## Ge7H14Cl2N4O2Zn (P-1)
ML-r²SCAN+rVV10 shifted to the HSE06 gap results
estimated energy difference ΔE (absorption onset minus band gap): 0.13 eV

## Sr2HgZnO2S2 (P3m1)
ML-r²SCAN shifted to the HSE06 gap results
estimated energy difference ΔE (absorption onset minus band gap): 0.06 eV